A fitted model's guesses for materials that may not exist (not first-principles results):

* CsLuZnF6 (Imma): ML-PBE0 (remark: without LO-TO splitting) highest optical phonon frequency at Γ 555 cm^-1
* Ba2YAuO6 (Fm-3m): ML-r2SCANh (remark: without LO-TO splitting) highest optical phonon frequency at Γ 755 cm^-1
* TlPb2InSe4 (Cmmm): ML-r²SCAN (remark: without LO-TO splitting) highest optical phonon frequency at Γ 149 cm^-1
* Ca3Y3Ag3Sn2F26 (P-1): ML-r²SCAN (remark: without LO-TO splitting) highest optical phonon frequency at Γ 564 cm^-1
* LaBCuTiO6 (P21): ML-HSE06 (remark: without LO-TO splitting) highest optical phonon frequency at Γ 1229 cm^-1
* Sr8Zr2Al (C2/m): ML-r²SCAN (remark: without LO-TO splitting) highest optical phonon frequency at Γ 201 cm^-1
* RbLi3PbO4 (C2/c): ML-r²SCAN (remark: without LO-TO splitting) highest optical phonon frequency at Γ 625 cm^-1
* Ba12Gd6Ge5C3O37 (P-1): ML-r²SCAN (remark: without LO-TO splitting) highest optical phonon frequency at Γ 1268 cm^-1
* Y4Te3Se4 (C2/m): ML-r2SCAN+rVV10 (remark: without LO-TO splitting) highest optical phonon frequency at Γ 222 cm^-1
* RuCo2(AsO4)2 (C2/m): ML-r2SCAN+U (remark: without LO-TO splitting) highest optical phonon frequency at Γ 824 cm^-1
* TiFe2CoSb2O11 (Cm): ML-r2SCAN+U (remark: without LO-TO splitting) highest optical phonon frequency at Γ 762 cm^-1
* Hg3CuF8 (R-3m): ML-r²SCAN (remark: without LO-TO splitting) highest optical phonon frequency at Γ 457 cm^-1